Neural-network predictions (not first-principles results):

Within ML-r2SCAN, a dilute solid solution of niobium in Lu (space group No. 225) is found to have an E_sol relative to the pure solute element of 1.1 eV.
the LaGe–AlN(000-1) interface was studied in ML-r2SCAN with HSE06 band edges (remark: this method failed a lab check), where its n-type SBH equals 2.8 eV.
Within ML-r2SCAN, the neutral Ga vacancy (VGa) in LaRh3Ga2 (space group No. 74) (under gallium-rich conditions) is found to have a formation energy E_f of 2.6 eV.
Within ML-r2SCAN and r2SCAN+rVV10, Tl2Se2Te (space group No. 3) is found to have a static εr of 37.